# Neural-network predictions for known or invented materials (not first-principles results)

Q: What does ML-r2SCAN+rVV10 give for melt-quenched amorphous TiO2-La2O3 (molar ratio 78:22) (remark: a learned potential made the glass)?
A: The tensile modulus is 102 GPa.

Q: What does ML-r2SCAN+rVV10 give for amorphous Hf52Zr29Ni10Sc9 oxide (remark: a learned potential made the glass)?
A: The tensile modulus is 143 GPa.

Q: What does ML-r2SCAN give for a-Ti63Mo26Pd11 (remark: a learned potential made the glass; the modulus is about 15% above a fully relaxed glass's)?
A: The tensile modulus is 102 GPa.

Task: estimate the ML-r2SCAN result for a-Fe73Ni12Y10Zr5 (remark: a learned potential made the glass; the modulus is about 15% above a fully relaxed glass's).
Answer: tensile modulus 109 GPa

Task: estimate the ML-r2SCAN+rVV10 result for melt-quenched amorphous TiO2-Al2O3-Nb2O5-HfO2 (molar ratio 47.4:14.1:14.1:24.4) (remark: a learned potential made the glass).
Answer: tensile modulus 122 GPa

Q: What does ML-r2SCAN+rVV10 give for melt-quenched amorphous Al2O3-La2O3 (molar ratio 84:16) (remark: a learned potential made the glass)?
A: The tensile modulus is 128 GPa.

Task: estimate the ML-r2SCAN+rVV10 result for amorphous La35Hf34Al18Ba13 oxide (remark: a learned potential made the glass).
Answer: tensile modulus 90 GPa

Task: estimate the ML-r2SCAN+rVV10 result for melt-quenched amorphous Te58S27Si15 (remark: a learned potential made the glass).
Answer: tensile modulus 16.9 GPa

Q: What does ML-r2SCAN+rVV10 give for amorphous Al49B36Li15 oxide (remark: a learned potential made the glass)?
A: The tensile modulus is 90 GPa.

Q: What does ML-r2SCAN+rVV10 give for melt-quenched amorphous ZrO2-Ta2O5-SnO2 (molar ratio 94.9:2:3.1) (remark: a learned potential made the glass)?
A: The tensile modulus is 138 GPa.

Task: estimate the ML-r2SCAN+rVV10 result for melt-quenched amorphous Se57Zn43 (remark: a learned potential made the glass).
Answer: tensile modulus 36.4 GPa

Q: What does ML-r2SCAN+rVV10 give for amorphous Ti53Al25Ge22 oxide (remark: a learned potential made the glass)?
A: The tensile modulus is 113 GPa.

Q: What does ML-r2SCAN+rVV10 give for melt-quenched amorphous HfO2-WO3 (molar ratio 58:42) (remark: a learned potential made the glass)?
A: The tensile modulus is 75 GPa.

Q: What does ML-r2SCAN+rVV10 give for melt-quenched amorphous CaO-SiO2 (molar ratio 76:24) (remark: a learned potential made the glass)?
A: The tensile modulus is 73 GPa.

Q: What does ML-r2SCAN+rVV10 give for amorphous Zr39Al33Hf28 oxide (remark: a learned potential made the glass)?
A: The tensile modulus is 146 GPa.

Q: What does ML-r2SCAN+rVV10 give for melt-quenched amorphous In2O3-MgO-ZnO (molar ratio 34.2:44.3:21.5) (remark: a learned potential made the glass)?
A: The tensile modulus is 112 GPa.

Q: What does ML-r2SCAN+rVV10 give for melt-quenched amorphous Ta2O5-SiO2 (molar ratio 49.3:50.7) (remark: a learned potential made the glass)?
A: The tensile modulus is 79 GPa.

Q: What does ML-r2SCAN+rVV10 give for melt-quenched amorphous Se42Ge34Sb24 (remark: a learned potential made the glass)?
A: The tensile modulus is 29.3 GPa.

Task: estimate the ML-r2SCAN+rVV10 result for melt-quenched amorphous Al2O3-Na2O-SiO2-P2O5 (molar ratio 57.1:15.2:21.4:6.2) (remark: a learned potential made the glass).
Answer: tensile modulus 97 GPa

Q: What does ML-r2SCAN+rVV10 give for melt-quenched amorphous Al2O3-HfO2-La2O3 (molar ratio 43.3:42.5:14.2) (remark: a learned potential made the glass)?
A: The tensile modulus is 126 GPa.

Task: estimate the ML-r2SCAN+rVV10 result for melt-quenched amorphous Sc84H8C5N3 (2.025 g/cm3) (remark: a learned potential made the glass).
Answer: tensile modulus 59 GPa

Task: estimate the ML-r2SCAN+rVV10 result for melt-quenched amorphous In2O3-SnO2-Ga2O3-GeO2 (molar ratio 45.7:31.5:11.8:11) (remark: a learned potential made the glass).
Answer: tensile modulus 111 GPa

Task: estimate the ML-r2SCAN result for a-Co52Ta21Fe16B11 (remark: a learned potential made the glass; the modulus is about 15% above a fully relaxed glass's).
Answer: tensile modulus 174 GPa

Q: What does ML-r2SCAN+rVV10 give for amorphous Ni80W20 oxide (remark: a learned potential made the glass)?
A: The tensile modulus is 78 GPa.